Machine-learning estimates, not calculations

When interstitially diffusing Cl, q = +3 in hafnon, HfSiO4 is calculated with ML-estimated HSE06, the rate-limiting migration barrier is 1.29 eV.
We ran ML-HSE06 on the 1NN complex of an interstitial K atom with Ca substituting for Al in wurtzite AlN (remark: shallow levels aren't counted) and found that its +1/0 thermodynamic level below the CBM is 4.92 eV.
We ran estimated HSE06 on carbon on the lanthanum site paired with a carbon atom at an interstitial site in rhombohedral LaAlO3 and found that its binding energy (positive if they attract) (C_La(-3) + C_i(-1) → C_La–C_i(-4)) is 3.2 eV.
We ran ML-estimated HSE06 on an As_Si substitution next to an extra, interstitial Cu atom in diamond cubic Si in Fd-3m (remark: shallow levels aren't counted) and found that its ε(+1/0) referenced to the valence band edge is 0.76 eV.
When substitutional K on the Ga site directly beside Y at a site normally held by Ga in wurtzite GaN in P63mc is calculated with ML-predicted HSE06, the equilibrium binding energy at the conduction band's bottom is 0.04 eV.
We ran surrogate HSE06 on a complex of Cu replacing a Si atom and an extra, interstitial Li atom in Si2N2O in Cmc21 and found that its binding energy (positive if they attract) (Cu_Si(-3) + Li_i(+1) → Cu_Si–Li_i(-2)) is 3.24 eV.
When Bi atom at an interstitial site, q = +1 in GaP (zinc-blende) is calculated with ML-predicted r2SCAN, the migration barrier is 1.08 eV.
We ran ML-predicted HSE06 on a nearest-neighbor pair of a Be atom at an interstitial site and Br in place of one Se atom in 2H-WSe2 in P63/mmc (remark: shallow levels aren't counted) and found that its transition level below conduction band (+3/+2) is 1 eV.